The following values are all machine-learning estimates of the named functional's results, rather than calculations or measurements. Some random noise has been added.

Property: segregation energy (minimum dopant energy over interface sites minus its energy within the semiconductor); system: an interface between SrGe and Si(110) containing the palladium interstitial (remark: an idealized interface); ML-r²SCAN value: -1.8 eV.
For a system consisting of one sodium atom in an interstitial position at the interface between Hf5Si3 and Ge(100) (remark: an idealized interface), the ML-r²SCAN segregation energy per dopant atom is -1.3 eV.
This section concerns the Sc_i defect in the interfacial region of La0.6Al0.4O1.5/Ge(100) (remark: an idealized interface; a learned potential made the glass), whose segregation energy (final minus initial energy as the dopant leaves the semiconductor interior for the best interface site) in ML-r²SCAN is about -6.3 eV.
The table lists the ML-r²SCAN segregation energy (dopant energy at the best interface site minus that inside the semiconductor) for one antimony atom in place of a host Si atom placed at the VGe2-on-Si(111) interface (remark: an idealized interface) as -1.21 eV.
Note that the ML-r²SCAN dopant segregation energy for substitutional bismuth on the Si site at the SiGe(100) face beneath a layer of Sr5Si3 (remark: an idealized interface) is -2.15 eV.
For interstitial tungsten at the interface that Ge(111) forms with Mo2B (remark: an idealized interface), we find the ML-r²SCAN segregation energy (best interface site versus semiconductor bulk, negative values favour pile-up) to be -3.4 eV.
Question: For a single chromium interstitial in the interfacial region of Cr/Ge(100) (remark: an idealized interface), what is the interfacial segregation energy (energy at the preferred interface site, taking the semiconductor interior as zero) in ML-r²SCAN? Answer: about -4.18 eV.
The entry for Co on Si(100) with one nitrogen atom in an interstitial position at the interface (remark: an idealized interface) records the ML-r²SCAN segregation energy per atom (most stable interface position minus a position inside the semiconductor) as -2.50 eV.
Question: For an extra hafnium atom between lattice sites sitting between the TiO2 film and the Ge(100) surface (remark: an idealized interface; a learned potential made the glass), what is the interface segregation energy (lowest-energy interface site minus semiconductor bulk site) in ML-r²SCAN? Answer: -5.5 eV.
